A fitted model's guesses for real and hypothetical materials:

Compound	Symmetry	Method	Result
AgAsS2	P-4	ML-r2SCAN	ion-clamped dielectric constant 7.96
Ta$_{2}$Al$_{5}$	P4/mbm	ML-r2SCAN	ΔH$_{f}$ -0.21 eV atom⁻¹